Machine-learning estimates, not calculations

ML-predicted r2SCAN+rVV10 gives cubic BaZrO₃(100) with a tetragonal CrO₂(110) overlayer (remark: this method failed a lab check: work of separation) a work of separation W_sep of 1.1 J/m^2. ML-predicted r2SCAN+rVV10 predicts that ζ-Fe2N-type V₂C(111) with a hexagonal Hf₂S(0001) overlayer has a work of separation W_sep of 4.2 J/m^2. ML-predicted r2SCAN+rVV10 predicts that cubic Fe(110) with a rutile-type IrO₂(110) overlayer has a work of separation W_sep of 3.4 J/m^2. ML-predicted r2SCAN+rVV10 predicts that Pm-3m LaSn3(111) on P63/mmc YSF(0001) (remark: this method failed a lab check: work of separation) has a work of separation W_sep of 0.7 J/m^2. ML-predicted r2SCAN+rVV10 predicts that Fm-3m SrCl2(111) on Fm-3m NaH(100) has a work of separation W_sep of 0.2 J/m^2. ML-predicted r2SCAN+rVV10 gives P-3m1 Ag2F(01-11) on I4/mmm Y2BiO2(103) a work of separation W_sep of 1.8 J/m^2. ML-predicted r2SCAN+rVV10 gives trigonal Ti₆O(10-10) with a hexagonal Ta₂GaC(0001) overlayer a work of separation W_sep of 4.4 J/m^2. ML-predicted r2SCAN+rVV10 gives the Mg(0001)/MoN-terminated MoN(11−20) interface (remark: this method has passed no lab check, and failed one on pairs that react) a work of separation W_sep of 2.3 J/m^2. ML-predicted r2SCAN+rVV10 gives cubic BP(110) with a tetragonal VNi₃(001) overlayer (remark: this method failed a lab check: work of separation) a work of separation W_sep of 3.6 J/m^2. ML-predicted r2SCAN+rVV10 gives Fm-3m ErSb(100) on Pnma GaO2H(100) (remark: this method failed a lab check: work of separation) a work of separation W_sep of 0.8 J/m^2. ML-predicted r2SCAN+rVV10 gives cubic Rb₂Se(111) with a L12-ordered CuAu₃(100) overlayer (remark: this method failed a lab check: work of separation) a work of separation W_sep of 0.7 J/m^2. ML-predicted r2SCAN+rVV10 gives B1 ErAs(100) with a hexagonal V₂AlC(0001) overlayer a work of separation W_sep of 2.8 J/m^2. ML-predicted r2SCAN+rVV10 predicts that trigonal Co₂AlSi₂(0001) with a hexagonal Co(0001) overlayer has a work of separation W_sep of 3.7 J/m^2. ML-predicted r2SCAN+rVV10 predicts that the Sc(0001)/tetragonal zirconia-type ZrO₂(101) interface (remark: this method failed a lab check: a work of adhesion's change between two substrates) has a work of separation W_sep of 2.3 J/m^2. ML-predicted r2SCAN+rVV10 gives inverse perovskite Ti₃InN(111) with a cubic LaH₂(111) overlayer a work of separation W_sep of 2 J/m^2. ML-predicted r2SCAN+rVV10 gives tetragonal AgLaOS(102) with a monoclinic BiSe₂(100) overlayer a work of separation W_sep of 0.8 J/m^2. ML-predicted r2SCAN+rVV10 gives scheelite-type CaZnF₄(101) with a hexagonal NbB₂(0001) overlayer (remark: this method failed a lab check: work of separation) a work of separation W_sep of 2 J/m^2. ML-predicted r2SCAN+rVV10 gives TiAl(101) on YTaO4(−111) (M′-fergusonite structure) (remark: this method failed a lab check: a work of adhesion's change between two substrates) a work of separation W_sep of 1.5 J/m^2. ML-predicted r2SCAN+rVV10 gives monoclinic TaTe₂(20-1) with a β-DyH₂(111) overlayer a work of separation W_sep of 1.4 J/m^2. ML-predicted r2SCAN+rVV10 gives orthorhombic BiInO₃(100) with a cubic ZnAl₂O₄(110) overlayer a work of separation W_sep of 2.8 J/m^2. ML-predicted r2SCAN+rVV10 gives orthorhombic BaBr₂(001) with a body-centered cubic Na(100) overlayer (remark: this method failed a lab check: work of separation) a work of separation W_sep of 0.3 J/m^2. ML-predicted r2SCAN+rVV10 predicts that the TiN(001)/TaN-terminated ε-TaN-type TaN(11−21) interface (remark: this method has passed no lab check, and failed one on pairs that react) has a work of separation W_sep of 2.5 J/m^2. ML-predicted r2SCAN+rVV10 predicts that trigonal MgCl₂(0001) with a hexagonal YGa₂(11-20) overlayer (remark: this method failed a lab check: work of separation) has a work of separation W_sep of 0.2 J/m^2. ML-predicted r2SCAN+rVV10 gives tetragonal RbN₃(001) with an orthorhombic LaRh(001) overlayer (remark: this method failed a lab check: work of separation) a work of separation W_sep of 0.8 J/m^2.